Estimates from a network trained on simulations (not calculations):

Compound, Space group, Functional, C44 [GPa]
Co3Cu5, P4/mmm, ML-DFT-r2SCAN, 112.0
Sc3Ru2Rh, P4/mmm, ML-DFT-r2SCAN, 51.5
Rb9SrCd3H17, Pmm2, ML-DFT-r2SCAN, 8.0
Ho3CuSnTe7, P6_3, ML-DFT-r2SCAN, 20.8